Learned estimates of DFT results for real and hypothetical materials (not simulated directly)

## LaAgSeS (space group Cmm2)
ML-r²SCAN results
second-order elastic constant C11: 106 GPa

## RuNiSb6 (space group C2/m)
ML-r²SCAN results
ρλ product along the least favorable axis: 548 ×10⁻¹⁶ Ω m²